## Sr3Ce2Ag18Sn18Pt16 (space group P31m, No. 157)
ML-r2SCAN+rVV10 results
energy of formation: -0.42 eV per atom

## Ag4SiO4 (space group P4_2/n, No. 86), phosphorus substituting for silicon
ML-r2SCAN with HSE06 band edges results
remark: further charges may be stable
transition level above valence band (+1/0): 1.72 eV

## ScAlCS (space group R-3m, No. 166)
ML-r2SCAN+rVV10, averaged at 300 K results
mean hole mass: 0.65 mₑ

## SrTl(110)/TiS2(0001)
ML-r2SCAN+rVV10 results
remark: this method failed a lab check
work of separation: 1.57 J/m²

## Er2(C2O4)(HGdO3)2·4H2O (space group P-1)
ML-HSE06 results
electronic permittivity: 2.82

## ScTa4Fe5 (space group P4/mmm, No. 123), neutral tantalum vacancy, Ta-rich conditions
ML-r2SCAN results
defect formation energy: 2.49 eV

## amorphous 98SiO2–2Na2O (mol%)
ML-r2SCAN with HSE06's shift results
remark: a learned potential made the glass; this method failed a lab check
estimated Tauc gap: 7.79 eV

## LiTi7N8 (space group Fm-3m)
ML-r2SCAN results
shear modulus: 207 GPa

## Sc3LaIr2 (space group P4/mmm)
ML-r2SCAN results
resistivity at 300 K: 24.9 μΩ cm

## interface between Sb3Pd and amorphous HfO2, with 4.5 interfacial O atoms per nm²
ML-r2SCAN results
remark: a learned potential made the glass
unrelaxed work of separation: 2.02 J/m²

## Ca2MnF6 (space group I4/mmm, No. 139), (105) face, from the bulk band edges
ML-HSE06 results
ionization potential: 7.02 eV

## ScRh5Ga4 (space group P4/mmm, No. 123)
ML-r2SCAN results
estimated band gap: 0.00 eV

## C24H20O2Sr8S16 (space group P-1, No. 2)
ML-HSE06+D3 results
estimated band gap: 3.51 eV

## Ni5Te3 (space group Pmmn, No. 59), (101) face
ML-r2SCAN results
surface energy: 0.41 J/m²

## SiS2 (space group I-42d, No. 122), fluorine substituting for sulfur
ML-r2SCAN with HSE06 band edges results
remark: further charges may be stable
transition level above valence band (+1/0): 2.13 eV

## Rb3GaSe3 (space group C2/m, No. 12), (20-1) face
ML-r2SCAN+rVV10 results
surface energy: 0.25 J/m²

## NiAs2O6 (space group R-3m, No. 166), (01-18) face, from the bulk band edges
ML-r2SCAN+U results
ionization potential: 8.42 eV

## NiPd2Se6 (space group C2/m, No. 12)
ML-r2SCAN+rVV10 results
plasma frequency: 2.20 eV

## Y0.5Bi0.5ScO3/Na0.5Ag0.5TaO3 on KTaO3(001)
an ML model of a dielectric-dependent hybrid + spin-orbit coupling results
remark: this method failed a lab check
hole barrier from the first layer into the second: 0.49 eV

## CsK4Tl2In2S4F5 (space group C222_1, No. 20)
ML-r2SCAN+rVV10 results
estimated band gap: 2.29 eV

## WNCl3 homobilayer
ML-r2SCAN+rVV10 results
remark: this method failed a lab check
work of separation: 0.181 J/m²

## CuMg13 (space group C2/m, No. 12), (001) face
ML-r2SCAN results
work function: 3.78 eV

## amorphous Al46Sr38B16 oxynitride with 23% N
ML-r2SCAN+rVV10 results
remark: a learned potential made the glass
formation energy: -2.70 eV/atom

## Ni3B/InGaAs2(110) interface
ML-r2SCAN results
interface energy: 1.05 J/m²